Within ML-DFT-r2SCAN, the (213) surface plane of tetragonal barium hafnium oxide Ba₃Hf₂O₇ [No. 139] (from the bulk band edges) is found to have an electron affinity (EA) of 0.1 eV.
The (11-1) surface plane of monoclinic Ta₂O₃(SO₃)₂ [No. 14] (from the bulk band edges) was studied in ML-DFT-r2SCAN, where its electron affinity (EA) equals 4.9 eV.
Within ML-DFT-HSE06, the (001) surface of Al4(P2S6)3 [C2] (from the bulk band edges) is found to have an electron affinity (EA) of 3.6 eV.
The (010) surface of In3SbP2 [C2] (from the bulk band edges) was studied in ML-DFT-r2SCAN, where its electron affinity (EA) equals 4.4 eV.
The (110) surface plane of wolframite-type NiWO₄ (from the bulk band edges) was studied in ML-DFT-HSE06, where its electron affinity (EA) equals 4.9 eV.
Within ML-r2SCAN+rVV10, the (121) surface plane of orthorhombic beryllium tin selenide Be₂SnSe₄ [No. 62] (from the bulk band edges) is found to have an electron affinity (EA) of 4.5 eV.
Within ML-DFT-HSE06, the (111) surface plane of cubic K₂AgSbCl₆ [No. 225] (from the bulk band edges) is found to have an electron affinity (EA) of 3.3 eV.
Within ML-DFT-r2SCAN, the (0001) surface plane of hexagonal Ca₃(PrO₃)P [No. 194] (from the bulk band edges) (remark: 4f levels left out) is found to have an electron affinity (EA) of 2.2 eV.
Within ML-DFT-HSE06, the (110) surface plane of orthorhombic CGeO₄ [No. 65] (from the bulk band edges) is found to have an electron affinity (EA) of 5.2 eV.
Within ML-r2SCAN+U, the (10-17) surface plane of rhombohedral BaMn(BO₃)₂ [No. 148] (from the bulk band edges) is found to have an electron affinity (EA) of 4.3 eV.
Within ML-DFT-r2SCAN, the (01-15) surface of ZnZr(BO3)2 [R-3c] (from the bulk band edges) is found to have an electron affinity (EA) of 3.0 eV.
Within ML-DFT-HSE06, the (001) surface plane of triclinic BaSb₂F₁₂ [No. 2] (from the bulk band edges) is found to have an electron affinity (EA) of 4.8 eV.
The (211) surface plane of red ZnP₂ (from the bulk band edges) was studied in ML-DFT-HSE06, where its electron affinity (EA) equals 3.6 eV.
The (100) surface plane of orthorhombic bismuth indium oxide BiInO₃ [No. 62] (from the bulk band edges) was studied in ML-DFT-HSE06, where its electron affinity (EA) equals 2.8 eV.
The (011) surface plane of monoclinic GeSe [No. 7] (from the bulk band edges) was studied in ML-DFT-HSE06, where its electron affinity (EA) equals 3.9 eV.
Within ML-r2SCAN+U, the (100) surface plane of cubic rubidium magnesium chloride RbMgCl₃ [No. 221] (from the bulk band edges) is found to have an electron affinity (EA) of 1.4 eV.
The (111) surface of Ca2CoTeO6 [Fm-3m] (from the bulk band edges) was studied in ML-r2SCAN+U, where its electron affinity (EA) equals 2.3 eV.
Within ML-r2SCAN+rVV10, the (100) surface of K3Y2AcSe6 [C2/m] (from the bulk band edges) is found to have an electron affinity (EA) of 2.3 eV.
Within ML-DFT-r2SCAN, the (100) surface of SrCu(PO4)F [P212121] (from the bulk band edges) is found to have an electron affinity (EA) of 4.8 eV.
The (10-2) surface plane of triclinic C₁₅H₁₅FN₂O₂ [No. 2] (from the bulk band edges) was studied in ML-DFT-HSE06, where its electron affinity (EA) equals 2.4 eV.
The (013) surface of Sr2NiO3 [Immm] (from the bulk band edges) was studied in ML-DFT-HSE06, where its electron affinity (EA) equals 1.3 eV.
Within ML-DFT-HSE06, the (001) surface plane of triclinic InCSO₃F₃ [No. 2] (from the bulk band edges) is found to have an electron affinity (EA) of 2.2 eV.
The (01-15) surface plane of rhombohedral copper tantalum nitride CuTaN₂ [No. 166] (from the bulk band edges) was studied in ML-DFT-HSE06, where its electron affinity (EA) equals 4.0 eV.
Within ML-DFT-HSE06, the (100) surface plane of monoclinic Tl₂GeS₄ [No. 12] (from the bulk band edges) is found to have an electron affinity (EA) of 3.6 eV.
The (110) surface plane of cubic scandium carbide Sc₄C₃ [No. 220] (from the bulk band edges) was studied in ML-DFT-HSE06, where its electron affinity (EA) equals 2.3 eV.
Within ML-DFT-HSE06, the (10-13) surface plane of hexagonal manganese oxide Mn₅O₈ [No. 186] (from the bulk band edges) is found to have an electron affinity (EA) of 4.3 eV.
Within ML-DFT-HSE06, the (001) surface of CaMn(PO4)2 [C2/m] (from the bulk band edges) is found to have an electron affinity (EA) of 2.9 eV.
Within ML-DFT-HSE06, the (12-1) surface of Tb2Si2O7 [P21/m] (from the bulk band edges) (remark: 4f levels left out) is found to have an electron affinity (EA) of 1.4 eV.
Within ML-DFT-HSE06, the (100) surface plane of orthorhombic strontium calcium cadmium antimonide SrCaCdSb₂ [No. 36] (from the bulk band edges) is found to have an electron affinity (EA) of 3.0 eV.
The (001) surface plane of monoclinic GdSb₃O₉ [No. 11] (from the bulk band edges) was studied in ML-DFT-HSE06, where its electron affinity (EA) equals 4.3 eV.
The (21-30) surface plane of hexagonal rubidium iron oxide RbFeO₂ [No. 194] (from the bulk band edges) was studied in ML-DFT-r2SCAN, where its electron affinity (EA) equals 1.3 eV.
The (100) surface plane of tetragonal GdSeF [No. 129] (from the bulk band edges) was studied in ML-DFT-HSE06, where its electron affinity (EA) equals 3.8 eV.